According to ML-r2SCAN+rVV10, the (010) surface of Ni(NO3)2 (space group P-1) has a surface formation energy of 0.25 J m⁻².